Approximate values from a learned model for materials that may not exist (not calculations)

Crystal	Space group	Case	Functional	Remark	Result
magnesium nickel oxide (MgNiO3)	P-31c	-	ML-r²SCAN+U+rVV10	-	bulk elastic modulus 180 GPa
chromium rhodium oxide (CrRh3O6)	Pbca	-	ML-r²SCAN+U	without LO-TO splitting	highest-frequency Γ mode without LO–TO splitting 680 cm^-1
Sr23ZnSn4O32	Cmmm	(112) surface	ML-r²SCAN	-	surface energy 0.79 J/m2
P63/mmc Ru2B3(10-10) on Cc Cu2GeSe3(010)	-	-	ML-r²SCAN+rVV10	this method failed a lab check	interfacial work of separation 1.87 J/m2
zinc nickel oxide (Zn3Ni13O16)	P4/mmm	-	ML-r²SCAN+U	-	electron effective mass 0.35 mₑ
Ga0.6875In0.3125P–GaP0.8125As0.1875 heterointerface on Ge(110)	-	-	ML-HSE06 + SOC	this method failed a lab check	valence band discontinuity ΔE_v (positive if higher in the first layer) -0.17 eV
a-La0.8Ge0.2O1.16N0.29–gallium nitride interface	-	-	ML-r²SCAN with hybrid band edges	a learned potential made the glass; this method failed a lab check	conduction band discontinuity ΔE_c (positive if higher in the insulator) 1.30 eV
Rh(Sr) alloy at 600 K	-	-	ML-r²SCAN	-	grain-boundary segregation free energy ΔG_seg -1.84 eV
Zr3Ni3Ga8 intermetallic	C2/m	(001) facet	ML-GGA-PBEsol	-	work function φ 4.46 eV
La2Mg4NiPt intermetallic	Amm2	-	ML-r²SCAN	-	formation energy -0.48 eV/atom
calcium indium fluoride (CaInF5)	C2/c	-	ML-r²SCAN	-	formation energy -3.38 eV/atom
MgNi2SbO6	P1	-	ML-r²SCAN+U	-	electron effective mass 5.1 mₑ
K2PtI2Br4	I4/mmm	-	ML-r²SCAN+rVV10	-	bulk elastic modulus 17.6 GPa
VAg2RbSe3S	P1	In_Ag, defect formation energy minimized over growth conditions	ML-r²SCAN+rVV10 with HSE06 band edges	further charges may be stable	energy of defect formation with the Fermi level at the gap centre 1.28 eV
melt-quenched amorphous LaAsSe (atomic ratio La:As:Se = 3:3:94)	-	-	ML-r²SCAN with HSE06's shift	a learned potential made the glass; this method failed a lab check	estimated Tauc gap 1.45 eV
a-FeNiB (atomic ratio Fe:Ni:B = 46:39:15)	-	-	ML-r²SCAN	a learned potential made the glass; the modulus is about 15% above a fully relaxed glass's	Young modulus 146 GPa
copper on a germanium (110) substrate	-	-	ML-r²SCAN with HSE06 band edges	this method failed a lab check	n-type SBH 0.52 eV
strontium titanate (100) covered by molybdenum trioxide (100)	-	-	ML-r²SCAN+rVV10 with HSE06 band edges	-	valence band discontinuity ΔE_v (positive if higher in the film) -2.04 eV
cadmium (0001) bonded to thorium dioxide (110)	-	-	ML-r²SCAN+rVV10 with HSE06 band edges	-	n-type SBH 2.90 eV
Sn2B2O7	P21/m	-	ML-HSE	without LO-TO splitting	highest-frequency Γ mode without LO–TO splitting 1315 cm^-1
indium antimonide (InSb)	P6_3mc	Sb_i, defect formation energy minimized over growth conditions	ML-r²SCAN+rVV10 with HSE06 band edges	further charges may be stable	energy of defect formation with the Fermi level at the gap centre 2.39 eV
melt-quenched amorphous Sn–Pb–Si–Al–O (18.6 at.% Sn, 9.6 at.% Pb, 5.6 at.% Si, 3.3 at.% Al and 62.9 at.% O)	-	-	ML-r²SCAN+rVV10	a learned potential made the glass	formation energy E_f -2.02 eV/atom
ZnNa2P2O7	P4_2/mnm	(100) facet, from the bulk band edges	ML-r²SCAN	-	E_vac − E_VBM 6.87 eV
C18H20P4O8	P-1	-	ML-r²SCAN+rVV10	-	electron effective mass 4.8 mₑ